Values estimated by a neural network for real and hypothetical materials.

Calculations on LiAlHf₂N₄ in Pc with ML-r2SCAN yield a formation energy from the elements of -1.62 eV atom⁻¹.

With ML-r²SCAN+U, we obtain for Lu3Fe2GaO9 in Cc (remark: without LO-TO splitting) a highest-frequency Γ mode without LO–TO splitting of 710 1/cm.

With ML-r2SCAN, we obtain for a (010)-oriented surface of La₆AlInS₁₂ in Pm (from the bulk band edges) a valence band maximum below the vacuum level of 5.97 eV.

Calculations on BaCr₂PoTe₄S₂ in P3₁21 (300 K) with ML-r²SCAN+rVV10 yield a lattice thermal conductivity κ_pure of isotopically pure material of 1.27 W/mK.

Calculations on Sr₃SbN in P2₁/c with ML-r2SCAN yield an electron effective mass m* of 0.38 m0.

Calculations on Ga(OH)F₂ in P1 with ML-HSE06 yield a high-frequency dielectric constant of 2.46.

Calculations on α-silicon nitride-type Si₃N₄(0001) covered by Fe(110) with ML-r²SCAN+rVV10 (remark: this method failed a lab check) yield a separation work of 2.85 J m-2.

Calculations on hexagonal Be(0001)/trigonal Cs₂PtC₂(10-10) with ML-r²SCAN+rVV10 (remark: this method failed a lab check) yield an ideal work of separation (W_sep) of 0.50 J m-2.